Machine-learning estimates, not calculations

Task: estimate the ML-estimated r2SCAN+rVV10 result for AlInAs₂ (100) (P4̄m2) [zincblende (110)] on top of Ba₂In₂O₅ (100) (Ima2).
Answer: W_sep 2.64 J/m2

Q: What does ML-estimated r2SCAN+rVV10 give for Co₂MnGa (110) (Fm3̄m) on top of PtTe₂ (0001) (P3̄m1)?
A: The W_sep is 1.54 J/m2.

Task: estimate the ML-estimated r2SCAN+rVV10 result for P4/mmm CoPt(100) on Pnma CaTiO3(100) (remark: this method failed a lab check: work of separation).
Answer: W_sep 1.75 J/m2

Q: What does ML-estimated r2SCAN+rVV10 give for CaMg₂As₂ (0001) (P3̄m1) on top of Sm₂O₂S (0001) (P3̄m1)?
A: The W_sep is 0.91 J/m2.